Surrogate-model predictions

According to surrogate r²SCAN+rVV10, tungsten carbide-type MoC(10−11) with a Cu(001) overlayer (remark: this method has passed no lab check, and failed one on pairs that react) has a work of separation (WoS) of 3.2 J/m².

At the surrogate r²SCAN+rVV10 level, cubic Ba2MgWO6(100) on a spinel Co3O4(100) substrate shows a work of interfacial separation of 2.5 J/m².

At the surrogate r²SCAN+rVV10 level, orthorhombic Ca2Si(100) on a rhombohedral RbNdSe2(10-14) substrate shows a work of interfacial separation of 0.9 J/m².

At the surrogate r²SCAN+rVV10 level, Cmcm LaRh(001) on I-43d Y2C3(100) shows a work of interfacial separation of 2.1 J/m².